Machine-learning estimates, not calculations

When the 1NN complex of Sb occupying one Hf site with Sn occupying one Si site in hafnon (HfSiO4) is calculated with ML-predicted HSE06, the binding energy with the Fermi level at the valence band's top is -0.01 eV.

We ran ML-estimated HSE06 on substitutional Se on the O site paired with one Mg atom in place of a host Sn atom at nearest-neighbour distance in tetragonal rutile SnO2 (remark: shallow levels aren't counted) and found that its E(-1/-2) − E_VBM is 2.21 eV.